Surrogate-model predictions for known or invented materials

Calculations on Na2Cu3(PO4)3 (space group C2/c) with ML-HSE06 yield an estimated Eg of 3.4 eV.
Calculations on CaMgVB4AsO12 (space group P-1) with ML-HSE06 yield an estimated Eg of 3.3 eV.
With ML-G0W0 with spin-orbit coupling, we obtain for the cesium yttrium magnesium telluride CsYMgTe3 (space group P-4m2) an estimated Eg of 2.8 eV.
Calculations on Ag16Hg7CoGe8O32 (space group P1) with ML-HSE06 yield an estimated Eg of 0.9 eV.
With ML-HSE06, we obtain for Bi6Ti3TeO18 (space group P1) an estimated Eg of 3.7 eV.
Calculations on InGa2Se4 (space group Imm2) with ML-GW (G0W0@r2SCAN) yield an estimated Eg of 2.6 eV.
With ML-HSE06, we obtain for NaZnAs3O9 (space group C2/c) an estimated Eg of 4.4 eV.
With ML-HSEsol, we obtain for SrCu16Zn7Ge8Te32 (space group P-4) an estimated Eg of 0.5 eV.
With ML-HSE06, we obtain for the cesium zinc telluride Cs2Zn3Te4 (space group Ibam) an estimated Eg of 2.7 eV.
With ML-HSE06, we obtain for ScCoPt5Sn (space group P4/mmm) an estimated Eg of 0.0 eV.
Calculations on XeF2 (space group P63/mmc) with ML-HSE06+D3 yield an estimated Eg of 4.3 eV.
With ML-HSE06, we obtain for Al2Ag4ClOF7 (space group P-1) an estimated Eg of 2.9 eV.
Calculations on Ni4Sc3GaCr4O16 (space group P2) with ML-HSE06 yield an estimated Eg of 4.2 eV.
Calculations on the calcium bismuth niobium oxide Ca2BiNbO6 (space group R3) with ML-GW (G0W0@r2SCAN) yield an estimated Eg of 4.5 eV.
With ML-HSE06, we obtain for AgAsS (space group P21/c) an estimated Eg of 0.9 eV.
Calculations on Y5GeS4 (space group C2/m) with ML-HSE06 yield an estimated Eg of 0.0 eV.
With ML-HSE06, we obtain for Sr2NiReO6 (space group I4/m) an estimated Eg of 0.9 eV.
With ML-HSE06, we obtain for Sc5Pt2As3PbSn2Bi2 (space group P63mc) an estimated Eg of 0.0 eV.
With ML-HSE06, we obtain for Y2Ag3GeTe3P3 (space group P21/m) an estimated Eg of 0.2 eV.
Calculations on Cs8K12Zn5O15 (space group P4/mmm) with ML-HSE06 yield an estimated Eg of 2.7 eV.
With ML-HSE06, we obtain for Eu4NiTi3O12 (space group P-1) an estimated Eg of 0.0 eV.
Calculations on Ta2Ge4BiS14F3 (space group Cm) with ML-HSE06 yield an estimated Eg of 2.4 eV.
Calculations on BaGa2(P2O7)2 (space group P-1) with ML-HSE06 yield an estimated Eg of 7.0 eV.
With ML-HSE06, we obtain for Lu(SeO3)Cl (space group Pnma) an estimated Eg of 6.0 eV.